Values estimated by a neural network for known or invented materials (not first-principles results)

## Ge2SiO6 (C2/c, no. 15), Sb on the Ge site (SbGe)
ML-DD-RSH-CAM results
remark: further charges may be stable
(0/+1) thermodynamic transition level above the valence band edge: 5.46 eV

## BaZnAsF (P4/nmm), F vacancy
ML-HSE06 results
remark: further charges may be stable
(0/+1) thermodynamic transition level above the valence band edge: 1.05 eV

## BaLa2ZnS5 (I4/mcm, no. 140), Y on the Ba site (YBa)
ML-DD-RSH-CAM results
remark: further charges may be stable
(0/+1) thermodynamic transition level above the valence band edge: 2.63 eV

## La10Se19 (P42/n, no. 86), I on the Se site (ISe)
ML-HSE06 results
remark: further charges may be stable
(0/+1) thermodynamic transition level above the valence band edge: 1.04 eV

## Fr2NaAlSb2 (Ibam, no. 72), Na antisite on the Fr site (NaFr)
ML-r2SCAN+rVV10 with HSE06 band edges results
remark: further charges may be stable
(0/+1) thermodynamic transition level above the valence band edge: 0.01 eV

## tetragonal Sr2ZnMoO6, vanadium on the Zn site
ML-r2SCAN with HSE06 band edges results
remark: further charges may be stable
(0/+1) thermodynamic transition level above the valence band edge: 3.15 eV

## Sc3InSe6 (Pna21, no. 33), Sc antisite on the In site (ScIn)
ML-r2SCAN with HSE06 band edges results
remark: further charges may be stable
(0/+1) thermodynamic transition level above the valence band edge: 0.01 eV

## PrInO3 perovskite, Cr on the In site (CrIn)
ML-HSE06 results
remark: further charges may be stable; 4f levels left out
(0/+1) thermodynamic transition level above the valence band edge: 1.37 eV

## 2H-AgAlO2, Al antisite on the Ag site (AlAg)
ML-HSE06 results
remark: further charges may be stable
(0/+1) thermodynamic transition level above the valence band edge: 1.73 eV

## Sr3SiTe4F26 (P1, no. 1), B on the Si site (BSi)
ML-r2SCAN with HSE06 band edges results
remark: further charges may be stable
(0/+1) thermodynamic transition level above the valence band edge: 1.25 eV

## CdBeSe2 (I23, no. 197), interstitial Cd (Cd(i))
ML-HSE06 results
remark: further charges may be stable
(0/+1) thermodynamic transition level above the valence band edge: 2.19 eV

## ordered Ga0.25Al1.75O3 (R-3, no. 148), Mg on the Ga site (MgGa)
ML-HSE06 results
remark: further charges may be stable
(0/+1) thermodynamic transition level above the valence band edge: 0.38 eV

## ordered Mg0.75Hg0.25O (Cmmm, no. 65), H interstitial (H(i))
ML-HSE06 results
remark: further charges may be stable
(0/+1) thermodynamic transition level above the valence band edge: 2.13 eV

## LiBaAs (P-6m2, no. 187), As vacancy (VAs)
ML-DD-RSH-CAM results
remark: further charges may be stable
(0/+1) thermodynamic transition level above the valence band edge: 1.30 eV

## Zr2CoRhSb2 (Pm, no. 6), Nb on the Zr site (NbZr)
ML-r2SCAN with HSE06 band edges results
remark: further charges may be stable
(0/+1) thermodynamic transition level above the valence band edge: 1.02 eV

## LaYO3 (Pnma, no. 62), Cl on the O site (ClO)
ML-HSE06 results
remark: further charges may be stable
(0/+1) thermodynamic transition level above the valence band edge: 5.28 eV